Surrogate-model predictions

When diffusion of Ge-site Pd via Ge vacancies in diamond-cubic germanium (1+ charge state) is calculated with ML-predicted r2SCAN meta-GGA, the migration barrier is 0.86 eV. When Mn migration by the interstitial mechanism in Cu2O [Pn-3m] (cuprite, charge +1) is calculated with ML-predicted r2SCAN meta-GGA, the migration barrier is 0.55 eV. When Ar migration by the interstitial mechanism in AlN [P63mc] (wurtzite, charge 0) is calculated with estimated r2SCAN meta-GGA, the migration barrier is 0.98 eV. When Sb migration by the vacancy mechanism in MgO [Fm-3m] (rock-salt, on Mg's site, paired with a vacancy of Mg, charge +1) is calculated with ML-predicted HSE06 hybrid DFT, the migration barrier is 3.39 eV. When interstitial Mn (Mn_i) diffusion in wurtzite zinc oxide (neutral charge state) is calculated with ML-r2SCAN meta-GGA, the migration barrier is 0.55 eV. When Au migration by the interstitial mechanism in ZrO2 [P42/nmc] (tetragonal, charge -1) is calculated with ML-estimated r2SCAN meta-GGA, the migration barrier is 1.35 eV. We ran estimated r2SCAN meta-GGA on diffusion of Be-site Nb via Be vacancies in wurtzite beryllium oxide (1+ charge state) and found that its migration barrier is 2.58 eV. We ran ML-estimated r2SCAN meta-GGA on interstitial Mn (Mn_i) diffusion in ordered ferroelectric HZO (2+ charge state) and found that its migration barrier is 2.43 eV.